Machine-learning estimates, not calculations

[surrogate r2SCAN+rVV10] PtSn(10-11)/Bi(01-12): work of separation = 1.77 J/m²
[surrogate r2SCAN+rVV10] P63/mmc AuSn(10-11) on P4/mmm CuAu(101): work of separation = 1.87 J/m²
[surrogate r2SCAN+rVV10] YAg(111)/t-ZrO2(100) (remark: this method failed a lab check: work of separation): work of separation = 1.82 J/m²
[surrogate r2SCAN+rVV10] TaB2(10-11)/WS2(0001) (remark: this method failed a lab check: work of separation): work of separation = 0.39 J/m²
[surrogate r2SCAN+rVV10] Tc(10-11)/CrO2(100): work of separation = 2.78 J/m²
[surrogate r2SCAN+rVV10] LaNi2(100)/LaCu2(0001): work of separation = 2.84 J/m²
[surrogate r2SCAN+rVV10] Mg(0001)/NaI(100) (remark: this method failed a lab check: work of separation): work of separation = 0.21 J/m²
[surrogate r2SCAN+rVV10] Pd4S(001)/SrO2(001) (remark: this method failed a lab check: work of separation): work of separation = 1.13 J/m²
[surrogate r2SCAN+rVV10] P4/nmm ZrS(001) on P63/mmc Tc(0001): work of separation = 2.27 J/m²
[surrogate r2SCAN+rVV10] MoP(10-11)/Pa(110): work of separation = 4.14 J/m²
[surrogate r2SCAN+rVV10] Fd-3m LaMg2(110) on F-43m GaSb(110) (remark: this method failed a lab check: work of separation): work of separation = 1.89 J/m²
[surrogate r2SCAN+rVV10] Rh(100)/Ni3P(110): work of separation = 3.72 J/m²
[surrogate r2SCAN+rVV10] Sc2C(0001)/ZnWO4(110) (remark: this method failed a lab check: work of separation): work of separation = 3.2 J/m²
[surrogate r2SCAN+rVV10] Bi(0001)/YPt3(111): work of separation = 1.73 J/m²
[surrogate r2SCAN+rVV10] IrF3(10-11)/SiO2(001) (I-42d): work of separation = 1.59 J/m²
[surrogate r2SCAN+rVV10] Ti8C5(01-15)/MgMoN2(10-10) (remark: this method failed a lab check: work of separation): work of separation = 4.75 J/m²